A fitted model's guesses for possibly hypothetical materials (not simulated directly).

orthorhombic zirconium dioxide (#29), pair of O_Zr and Zr_O antisite defects, charge: 0 by ML-r2SCAN meta-GGA → close anti-site pair energy 10.6 eV
monoclinic chromium tantalate (#13), pair of Ta_O and O_Ta antisite defects, charge: 0 by ML-r2SCAN meta-GGA → close anti-site pair energy 11.5 eV
cubic Ca$_3$LaP$_3$ (#198), pair of La_Ca and Ca_La antisite defects, charge: 0 by ML-r2SCAN+rVV10 → close anti-site pair energy 0.7 eV
Mg3Ag5Hg2As5S15 (P213), As and Ag on each other's sites, charge: 0 by ML-r2SCAN+rVV10 → close anti-site pair energy 1.4 eV
tetragonal Mg$_2$Cd$_3$Se$_5$ (#119), pair of Mg_Se and Se_Mg antisite defects, charge: 0 by ML-r2SCAN meta-GGA → close anti-site pair energy 5.7 eV
orthorhombic Ba$_3$SrPb$_2$O$_8$ (#61), pair of Ba_Pb and Pb_Ba antisite defects, charge: 0 by ML-r2SCAN meta-GGA → close anti-site pair energy 2.6 eV
tetragonal Zr$_2$AlN (#123), pair of Al_Zr and Zr_Al antisite defects, charge: 0 by ML-r2SCAN meta-GGA → close anti-site pair energy 2.5 eV
trigonal Cs$_3$Gd$_2$Cl$_9$ (#164), pair of Gd_Cs and Cs_Gd antisite defects, charge: 0 by ML-r2SCAN+rVV10 → close anti-site pair energy 3.3 eV
triclinic InGa$_3$O$_6$ (#2), pair of Ga_In and In_Ga antisite defects, charge: 0 by ML-r2SCAN meta-GGA → close anti-site pair energy 0.1 eV
monoclinic AuZn$_2$Sn (#8), pair of Zn_Au and Au_Zn antisite defects, charge: 0 by ML-r2SCAN meta-GGA → close anti-site pair energy 0.2 eV
tetragonal InFe$_7$Co$_7$ (#139), pair of Co_Fe and Fe_Co antisite defects, charge: 0 by ML-r2SCAN meta-GGA → close anti-site pair energy 0.1 eV
tetragonal Nb$_3$Te (#82), pair of Te_Nb and Nb_Te antisite defects, charge: 0 by ML-r2SCAN meta-GGA → close anti-site pair energy 2.3 eV
orthorhombic PaFeAl$_2$ (#63), pair of Al_Fe and Fe_Al antisite defects, charge: 0 by ML-r2SCAN meta-GGA → close anti-site pair energy 0.8 eV
cubic cobalt monophosphide (#216), pair of Co_P and P_Co antisite defects, charge: 0 by ML-r2SCAN meta-GGA → close anti-site pair energy 4.0 eV
tetragonal Ca$_4$Zn$_2$As (#141), pair of Ca_Zn and Zn_Ca antisite defects, charge: 0 by ML-r2SCAN meta-GGA → close anti-site pair energy 1.8 eV
orthorhombic calcium metaniobate (#60), pair of Ca_Nb and Nb_Ca antisite defects, charge: 0 by ML-r2SCAN meta-GGA → close anti-site pair energy 2.5 eV
triclinic Mg$_5$Ti$_2$N$_6$ (#2), pair of Mg_Ti and Ti_Mg antisite defects, charge: 0 by ML-r2SCAN meta-GGA → close anti-site pair energy 0.8 eV
orthorhombic BaTb$_2$Te$_4$ (#62), pair of Te_Tb and Tb_Te antisite defects, charge: 0 by ML-r2SCAN meta-GGA → close anti-site pair energy 5.2 eV
triclinic Ba$_5$Hf$_2$S$_{11}$ (#2), pair of Hf_S and S_Hf antisite defects, charge: 0 by ML-r2SCAN meta-GGA → close anti-site pair energy 5.4 eV
ZrP (P-6m2), Zr and P on each other's sites, charge: 0 by ML-r2SCAN meta-GGA → close anti-site pair energy 7.7 eV
cubic Gd$_3$B$_5$Se$_{12}$ (#230), pair of B_Gd and Gd_B antisite defects, charge: 0 by ML-r2SCAN meta-GGA → close anti-site pair energy 3.8 eV
HfSnTe4 (Cmc21, no. 36), Sn–Hf antisite pair, charge: 0 by ML-r2SCAN+rVV10 → close anti-site pair energy 0.8 eV
tetragonal LaLi$_2$Ge$_2$ (#139), pair of Ge_Li and Li_Ge antisite defects, charge: 0 by ML-r2SCAN meta-GGA → close anti-site pair energy 1.9 eV
WRh3 (Pm-3m), Rh and W on each other's sites, charge: 0 by ML-r2SCAN meta-GGA → close anti-site pair energy 1.2 eV